alpha-beryllium dibromide by ML-r2SCAN+rVV10 => electron effective mass 0.53 m_e
Au (100)/1L Bi₂Te₃ by ML-r2SCAN+rVV10 => unrelaxed work of separation 0.86 J/m²
SbPTe₃ (R3m) by ML-DFT-HSE06 => estimated band gap 0.31 eV
amorphous Al34As10Si37S19 by ML-r2SCAN with HSE06's shift (remark: a learned potential made the glass; this method failed a lab check) => estimated Tauc gap 1.76 eV
WCr₄ (I4/m) by ML-r2SCAN, quasi-harmonic to first order => mean linear thermal expansion at 300 K by r2SCAN 8.3 10⁻⁶/K
C17H18O3S (P-1) by ML-r2SCAN+rVV10 => electron effective mass 7.7 m_e
La₅N₂ (C2/c), (112)-oriented surface by ML-r2SCAN+rVV10 => surface energy 0.87 J/m2
MgZnSeS (R3m), F substitutional on S by ML-r2SCAN with HSE06 band edges (remark: further charges may be stable) => transition level above valence band (0/-1) 2.57 eV
Zr₆IrN₄ (Cmcm) by ML-DFT-r2SCAN => resistivity at 300 K 53 μΩ cm
a-Si–P–Ti–O (19.6 at.% Si, 7.4 at.% P, 5.1 at.% Ti and 67.9 at.% O) by ML-DFT-r2SCAN (remark: a learned potential made the glass) => static dielectric constant 5.19
BaNb₂Xe₅F₂₂ (P4₂/m) by ML-DFT-r2SCAN => shear modulus 6.1 GPa
ZnZrN₂ (R3̄m), (101̄7)-oriented surface, from the bulk band edges by ML-DFT-HSE06 => ionization potential 4.84 eV
Ba₂Bi₂O₅ (P2₁/c), Y substitutional on Ba, at the allowed chemical potentials that minimize its formation energy by ML-r2SCAN with HSE06 band edges (remark: further charges may be stable) => formation energy with Fermi level in mid gap 0.39 eV
Pd₈C (Fm3̄m) by ML-r2SCAN+rVV10 => bulk modulus 196 GPa
Nd₅Co₂O₁₂ (P1) by ML-r2SCAN+U => electron effective mass 15.4 m_e
barium aluminum sulfide (P4/nbm), Al antisite on the S site by ML-DFT-HSE06 (remark: further charges may be stable) => transition level above valence band (+1/0) 2.65 eV
Cs₂HgSnSe₄ (I4̄2m) by ML-HSEsol => static dielectric constant 9.2
ZrB₂ in contact with AlSb (110) by ML-r2SCAN with HSE06 band edges (remark: this method failed a lab check) => electron barrier 0.84 eV
distrontium silicide (Pnma), (001)-oriented surface by ML-DFT-r2SCAN => adsorption energy of H by r2SCAN -0.33 eV
GaZrN2 (P-3), (0001) surface by ML-DFT-r2SCAN => surface energy 0.31 J/m2
IrSn₃O₈ (P2/m), (201)-oriented surface by ML-r2SCAN+rVV10 => ionization potential 6.57 eV
Sn5Bi2 (C2/m) by ML-r2SCAN+rVV10 => estimated band gap 0.00 eV
a-Na–Al–Si–O (15.7 at.% Na, 14.4 at.% Al, 13.5 at.% Si and 56.4 at.% O) by ML-r2SCAN+rVV10 (remark: a learned potential made the glass) => density 2.46 g/cm³
ThAu₂ (I4₁/amd), (110)-oriented surface by ML-DFT-r2SCAN => surface energy 1.10 J/m2